Q: What does ML-r2SCAN+rVV10 with HSE06 band edges give for a VS2 contact to 1L SnSe (remark: this method failed a lab check)?
A: The electron injection barrier is 1.51 eV.

Q: What does ML-r²SCAN give for a-Zn-Sn-Ga-O (cation ratio Zn:Sn:Ga = 59:24:17) (remark: a learned potential made the glass)?
A: The static relative permittivity is 13.6.

Q: What does ML-r²SCAN give for YRhIn4Au [P4/mmm]?
A: The K0 is 90 GPa.

Q: What does ML-r²SCAN give for TiSc3N4(20-21) surface [P63/mmc]?
A: The vacuum work function is 3.16 eV.